# ML estimates

ML-r2SCAN meta-GGA gives Sr2SnO2Se2 (C2/m) (remark: without LO-TO splitting) a highest optical phonon frequency at Γ of 583 1/cm. ML-r2SCAN meta-GGA predicts that tetragonal sodium lithium beryllium arsenide (Na7LiBe8As8) (P4/nmm) (remark: without LO-TO splitting) has a highest optical phonon frequency at Γ of 607 1/cm. ML-r2SCAN+rVV10 gives monoclinic Cs1 S4 Si1 Y1 (P21) (remark: without LO-TO splitting) a highest optical phonon frequency at Γ of 567 1/cm. ML-r2SCAN meta-GGA gives tetragonal Nd1 O4 P1 (I41/amd) (remark: without LO-TO splitting) a highest optical phonon frequency at Γ of 1059 1/cm. ML-r2SCAN+rVV10 gives Sr4SeS3 (Aea2) (remark: without LO-TO splitting) a highest optical phonon frequency at Γ of 236 1/cm. ML-r2SCAN meta-GGA gives monoclinic As3 Ge3 Ni3 P4 Sc1 (C2/c) (remark: without LO-TO splitting) a highest optical phonon frequency at Γ of 394 1/cm. ML-r2SCAN meta-GGA predicts that cubic Ni8 S1 (Pm-3) (remark: without LO-TO splitting) has a highest optical phonon frequency at Γ of 349 1/cm. ML-r2SCAN meta-GGA gives orthorhombic Sr6IrPt intermetallic (Amm2) (remark: without LO-TO splitting) a highest optical phonon frequency at Γ of 148 1/cm. ML-r2SCAN meta-GGA predicts that triclinic Ac1 Mo2 O23 P3 Re3 Tl1 (P-1) (remark: without LO-TO splitting) has a highest optical phonon frequency at Γ of 1146 1/cm. ML-r2SCAN meta-GGA predicts that tetragonal Cd1 O1 S1 Sr1 (P4/nmm) (remark: without LO-TO splitting) has a highest optical phonon frequency at Γ of 474 1/cm. ML-r2SCAN meta-GGA gives monoclinic strontium calcium iridium oxide (SrCa3IrO6) (C2) (remark: without LO-TO splitting) a highest optical phonon frequency at Γ of 629 1/cm. ML-r2SCAN meta-GGA gives rhombohedral lithium yttrium bismuth sulfide (Li4Y3BiS8) (R-3m) (remark: without LO-TO splitting) a highest optical phonon frequency at Γ of 327 1/cm. ML-r2SCAN+rVV10 gives tetragonal Al1 Cd4 P1 Te4 (I4mm) (remark: without LO-TO splitting) a highest optical phonon frequency at Γ of 429 1/cm. ML-r2SCAN+U predicts that triclinic Ca1 Cl7 H7 Ni8 O10 (P-1) (remark: without LO-TO splitting) has a highest optical phonon frequency at Γ of 3623 1/cm. ML-r2SCAN meta-GGA predicts that monoclinic C4H8ClN3O (P21/c) (remark: without LO-TO splitting) has a highest optical phonon frequency at Γ of 3432 1/cm. ML-r2SCAN meta-GGA gives triclinic CsLa3 intermetallic (P1) (remark: without LO-TO splitting) a highest optical phonon frequency at Γ of 139 1/cm.